Wherever a method is named below, the value is a machine-learned estimate of what it would give, not a calculation or measurement. Some random noise has been added.

The ML-estimated r2SCAN+rVV10 prediction for the relaxed separation work (lower of the values for leaving the impurity on the film or on the substrate) of the Pd(111)/rhombohedral MoB2-type MoB2(10-14) boundary decorated with F impurities at 1.0e15 cm⁻² (remark: this method has passed no lab check, and failed one on pairs that react) is 1.2 J/m2.
What does ML-estimated HSE06 give for the stepwise interstitial binding energy of a vacant site bordered by four C in substitutional positions in Ge with an extra Co atom between lattice sites attached (remark: all defects neutral)? 1.7 eV.
The binding energy (separated minus paired, all defects neutral) obtained with ML-estimated HSE06 for the nearest-neighbour configuration of Sn on the Si sublattice and an extra vanadium atom between lattice sites in Si2N2O (Cmc21) is 1.10 eV.
Entry for the Co(0001)-on-X2 oxyorthosilicate-type Y2SiO5(-111) interface carrying H at 9.2 atoms per nm² (remark: not checked against measurements): ML-estimated r2SCAN work of separation (relaxed, with the impurity staying on whichever surface gives the lower energy) = about 0.7 J/m2.
Density functional theory with ML-estimated HSE06 puts the defect binding energy (pair and separate parts all uncharged, positive means bound) for Cu at an interstitial site and substitutional H on the Ge site on neighbouring sites in SiGe, ordered as zinc blende (the real alloy is random) at about 2.94 eV.
For the nearest-neighbour configuration of an extra O atom on the monolayer and an extra Ag atom on the monolayer in monolayer MoTe2, ML-estimated HSE06 gives the neutral-pair binding energy as about 0.74 eV.
For the binding energy (separated minus paired, all defects neutral) of Sc2O3 containing the Cr interstitial and the Cu interstitial as nearest neighbours, ML-estimated HSE06 yields 0.5 eV.
With ML-estimated r2SCAN+rVV10, the relaxed work of adhesion for V(110) bonded to TeO2(101) (paratellurite structure) with an amount of B equivalent to 0.79 ML in between (remark: this method failed a lab check: a work of adhesion's change between two substrates) is about 3.1 J/m2.
With exchange and correlation described by ML-estimated r2SCAN+rVV10, the relaxed interfacial work of separation for TiSi2(001) (C54 structure) covered first with H at a dose of 3.8e14 cm^-2 and then with CoAl(110) (remark: this method has passed no lab check, and failed one on pairs that react) is 2.9 J/m².
